ML-r2SCAN+D3 predicts that amorphous arsenic-antimony-tellurium (31 at.% As, 18 at.% Sb and 51 at.% Te) (remark: a learned potential made the glass) has a predicted band gap (tail states excluded) of 0.99 eV.
ML-r2SCAN+D3 predicts that amorphous silicon-selenium (31 at.% Si and 69 at.% Se) (remark: a learned potential made the glass) has a predicted band gap (tail states excluded) of 2.38 eV.
ML-r2SCAN+D3 gives amorphous germanium-silicon-antimony-tellurium-selenium (15 at.% Ge, 18 at.% Si, 8 at.% Sb, 43 at.% Te and 16 at.% Se) (remark: a learned potential made the glass) a predicted band gap (tail states excluded) of 1.28 eV.
ML-HSE06 gives amorphous Ga10Te3Se87 (remark: a learned potential made the glass) a predicted band gap (tail states excluded) of 1.88 eV.
ML-r2SCAN+D3 gives amorphous germanium-arsenic-tellurium (36 at.% Ge, 30 at.% As and 34 at.% Te) (remark: a learned potential made the glass) a predicted band gap (tail states excluded) of 1.04 eV.
ML-HSE06 gives amorphous As19Ge8S73 (remark: a learned potential made the glass) a predicted band gap (tail states excluded) of 2.96 eV.
ML-HSE06 predicts that amorphous Y51Si29Al20 oxide (remark: a learned potential made the glass) has a predicted electronic band gap taking tail states into account of 5.50 eV.
ML-r²SCAN gives amorphous Si$_{31.4}$Y$_{2.4}$O$_{66.3}$ (remark: a learned potential made the glass) a predicted electronic band gap taking tail states into account of 5.12 eV.